| compound | space group | method | conduction-band effective mass [m_0] |
|---|---|---|---|
| trigonal Ag1 As2 Cd1 La1 | P3m1 | ML-r2SCAN | 0.238 |
| triclinic Cr7 La7 O30 Sr3 Ti3 | P-1 | ML-r2SCAN+U | 2.49 |
| monoclinic La4 O22 Si4 Zr5 | C2/m | ML-r2SCAN+U | 2.9 |
| orthorhombic Ag1 As1 Na2 | C222 | ML-r2SCAN | 0.256 |
| orthorhombic Cr2 F11 H3 Sr1 | Pca21 | ML-r2SCAN+U | 26.0 |
| monoclinic As6 Cs3 Fr2 Na1 O12 | C2/m | ML-r2SCAN | 1.86 |
| Ti23FeO32 | P-1 | ML-r2SCAN+U | 11.5 |
| orthorhombic Ca3 O4 | Cmmm | ML-r2SCAN+U | 0.81 |
| monoclinic AlF3 (aluminium trifluoride) | P21/m | ML-r2SCAN | 0.61 |
| monoclinic Ga14 Se19 | C2 | ML-r2SCAN+rVV10 | 0.29 |
| Si2O2Cl3 | Cc | ML-r2SCAN+U | 1.54 |
| CsSc2TlAs2O7 | P-1 | ML-r2SCAN | 1.50 |
| C6H12N2O8 | P41 | ML-r2SCAN+rVV10 | 9.8 |
| tetragonal Ba1 Cd1 Cl4 | P4/nbm | ML-r2SCAN+rVV10 | 0.50 |
| orthorhombic Ba2 La2 O5 | Pbam | ML-r2SCAN | 0.84 |
| LaTb2Mg3Br3N4 | Cm | ML-r2SCAN+rVV10 | 0.79 |
| monoclinic Ag2 Se3 Ti1 | C2/m | ML-r2SCAN+rVV10 | 1.73 |
| Ba4Ag2O7 | P21/c | ML-r2SCAN+U | 3.3 |
| triclinic Cr1 Mn1 O12 Sn4 | P1 | ML-r2SCAN+U | 7.4 |
| Gd2O2IBr | P4mm | ML-r2SCAN+rVV10 | 6.4 |
| Er2Ti2O7 | Fd-3m | ML-r2SCAN | 1.24 |
| tetragonal As1 F7 Pb1 | I41/amd | ML-r2SCAN+rVV10 | 0.96 |
| monoclinic Al2 As6 Ba3 H6 O21 Tl2 | P21/c | ML-r2SCAN | 1.68 |
| trigonal F6 Mn1 Ni2 | P-31m | ML-r2SCAN+U | 6.2 |
| RbReI8 | P4/nmm | ML-r2SCAN | 0.88 |
| triclinic Ag2 As1 Fr4 H4 P5 S12 | P-1 | ML-r2SCAN+rVV10 | 3.0 |
| cubic B7 Br1 Ni3 O13 | F-43c | ML-r2SCAN | 24.8 |
| orthorhombic K2 Sb1 Te4 Y1 | Pnna | ML-r2SCAN+rVV10 | 0.37 |
| tetragonal Ca1 Na2 O4 | I-42d | ML-r2SCAN | 1.21 |
| orthorhombic Be1 Cd1 Cs2 K2 Se8 | Amm2 | ML-r2SCAN+rVV10 | 0.83 |
| triclinic C17H13F3O2S | P-1 | ML-r2SCAN+rVV10 | 7.7 |
| tetragonal Al2 Ga2 In4 Mo7 S24 Tc1 | I-4 | ML-r2SCAN+rVV10 | 5.5 |